Estimates for ideal, clean interfaces

ML-predicted r2SCAN+rVV10 predicts that monoclinic Gd3BiO3(100) covered by cubic GaAs(100) has a work of separation of 1.06 J/m².

ML-predicted r2SCAN+rVV10 predicts that P42/mnm RuO2(100) on I4/mcm TiSb2(110) has a work of separation of 3.28 J/m².

ML-predicted r2SCAN+rVV10 predicts that fcc Al(100) covered by hexagonal PdTe(10-10) has a work of separation of 1.78 J/m².

ML-predicted r2SCAN+rVV10 gives orthorhombic ScGe2(010) covered by α-Ga(100) a work of separation of 1.92 J/m².

ML-predicted r2SCAN+rVV10 predicts that orthorhombic Cr3C2(100) covered by CsCl-type NdHg(110) has a work of separation of 3.17 J/m².

ML-predicted r2SCAN+rVV10 gives tetragonal Nb3B2(100) covered by perovskite Ti3AlC(100) a work of separation of 4.52 J/m².

ML-predicted r2SCAN+rVV10 predicts that Pu2C3-type Y2C3(100) covered by cubic Fe(100) has a work of separation of 2.54 J/m².

ML-predicted r2SCAN+rVV10 gives tetragonal ZrSiS(001) covered by D03 LaMg3(100) a work of separation of 1.31 J/m².

ML-predicted r2SCAN+rVV10 predicts that Be(0001) on TaB(111) (CrB structure) (remark: this method has passed no lab check, and failed one on pairs that react) has a work of separation of 3.66 J/m².

ML-predicted r2SCAN+rVV10 gives cubic GaAs(111)B covered by cubic Co2MnSi(111) (remark: this method failed a lab check: work of separation) a work of separation of 3.08 J/m².

ML-predicted r2SCAN+rVV10 gives hexagonal BaNiO3(10-10) covered by cubic LaPt2(111) (remark: this method failed a lab check: work of separation) a work of separation of 3.03 J/m².

ML-predicted r2SCAN+rVV10 gives hexagonal Nb3S4(10-10) covered by hexagonal La(0001) a work of separation of 2.15 J/m².

ML-predicted r2SCAN+rVV10 predicts that orthorhombic CsO(010) covered by CsCl-type NdHg(110) (remark: this method failed a lab check: work of separation) has a work of separation of 0.97 J/m².

ML-predicted r2SCAN+rVV10 gives V(110) on MoN(10−11) (δ-MoN structure) (remark: this method has passed no lab check, and failed one on pairs that react) a work of separation of 5.18 J/m².

ML-predicted r2SCAN+rVV10 predicts that CsCl-type TbZn(110) covered by orthorhombic HfSi(210) has a work of separation of 2.43 J/m².

ML-predicted r2SCAN+rVV10 gives cubic Ba2MgWO6(110) covered by cubic ZnSe(110) a work of separation of 0.67 J/m².

ML-predicted r2SCAN+rVV10 predicts that tetragonal ZrAl3(001) covered by orthorhombic Ti3B4(001) has a work of separation of 2.78 J/m².

ML-predicted r2SCAN+rVV10 predicts that fcc Ag(111) covered by tetragonal Nb5Si3(101) has a work of separation of 2.52 J/m².

ML-predicted r2SCAN+rVV10 predicts that cubic K2Pt(111) covered by L12 HfIr3(100) (remark: this method failed a lab check: work of separation) has a work of separation of 1.67 J/m².

ML-predicted r2SCAN+rVV10 gives Hf(0001) on rhenium diboride-structured ReB2(10−10) (remark: this method has passed no lab check, and failed one on pairs that react) a work of separation of 5.47 J/m².

ML-predicted r2SCAN+rVV10 predicts that Pt(111) on B-type pentoxide-structured Ta2O5(110) (remark: this method failed a lab check: a work of adhesion's change between two substrates) has a work of separation of 1.17 J/m².

ML-predicted r2SCAN+rVV10 gives rhombohedral As(0001) covered by hexagonal Ti2InN(0001) a work of separation of 2.84 J/m².

ML-predicted r2SCAN+rVV10 gives Pm-3m CuAu3(110) on P-6m2 TaN(10-11) a work of separation of 3.5 J/m².

ML-predicted r2SCAN+rVV10 predicts that cubic YPd3(110) covered by cubic NiAl(110) has a work of separation of 3.65 J/m².

ML-predicted r2SCAN+rVV10 gives hexagonal LaSeF(0001) covered by tetragonal HfO2(101) a work of separation of 1.21 J/m².

ML-predicted r2SCAN+rVV10 predicts that α-Mg3Sb2(10-11) covered by rhombohedral PtTe(0001) (remark: this method failed a lab check: work of separation) has a work of separation of 0.5 J/m².

ML-predicted r2SCAN+rVV10 predicts that trigonal Mg4Ta2O9(0001) covered by hexagonal WB2(0001) (remark: this method failed a lab check: work of separation) has a work of separation of 2.19 J/m².

ML-predicted r2SCAN+rVV10 predicts that cubic K2Pt(110) covered by orthorhombic Si2N2O(100) has a work of separation of 2.08 J/m².

ML-predicted r2SCAN+rVV10 gives orthorhombic Sr2Nb2O7(010) covered by cubic NaCl(110) a work of separation of 0.68 J/m².

ML-predicted r2SCAN+rVV10 gives monoclinic Cu2SiS3(010) covered by hexagonal Cr2AlC(0001) (remark: this method failed a lab check: work of separation) a work of separation of 3.1 J/m².

ML-predicted r2SCAN+rVV10 predicts that orthorhombic Fe3Al2Si4(010) covered by β-W(110) has a work of separation of 5.37 J/m².

ML-predicted r2SCAN+rVV10 gives tetragonal CuInSe2(110) covered by tetragonal NdOBr(001) a work of separation of 0.24 J/m².